These calculated values have been blurred a little, so none is exact.

Within approximate r2SCAN, the segregation energy from bulk GaAs for selenium occupying the arsenic site at the boundary between the Al0.25Ga0.75As layer and the underlying GaAs(001) (impurity sheet density 1.56×10¹⁴ cm⁻²) comes to -0.07 eV.
If you need the segregation energy from bulk Si0.75Ge0.25 for magnesium substituted for germanium or silicon at the interface of Si0.75Ge0.25 grown on Si(001) (impurity sheet density 0.84×10¹⁴ cm⁻²) (remark: the alloy is an ordered stand-in), approximate r2SCAN gives 0.03 eV.
In the approximate r2SCAN description of As_Ge or As_Si at the Ge/Si0.25Ge0.75(001) heterointerface (impurity sheet density 1.59×10¹⁴ cm⁻²) (remark: the alloy is an ordered stand-in), the segregation energy from bulk Ge is -0.1 eV.
Property: segregation energy from bulk GaAs; system: interstitial F at the Al0.25Ga0.75As/GaAs(001) interface (impurity sheet density 1.56×10¹⁴ cm⁻²); approximate HSE06 value: -0.6 eV.
For the segregation energy from bulk GaAs of Al- or Ga-site Ge at the AlAs-on-GaAs(001) interface (impurity sheet density 1.56×10¹⁴ cm⁻²), approximate r2SCAN yields about 0.01 eV.
What does approximate r2SCAN give for the segregation energy from bulk In0.5Al0.5As of bismuth occupying the arsenic site at the boundary between the In0.5Al0.5As layer and the underlying In0.5Ga0.5As(001) (impurity sheet density 0.72×10¹⁴ cm⁻²)? about -0.23 eV.
The entry for tellurium occupying the arsenic site at the boundary between the Al0.5Ga0.5As layer and the underlying GaAs(001) (impurity sheet density 1.56×10¹⁴ cm⁻²) records the approximate r2SCAN segregation energy from bulk Al0.5Ga0.5As as 0.0 eV.
Density functional theory with approximate r2SCAN puts the segregation energy from bulk In0.5Al0.5As for Al- or In-site B at the In0.5Al0.5As-on-InP(001) interface (impurity sheet density 1.43×10¹⁴ cm⁻²) at about -0.28 eV.
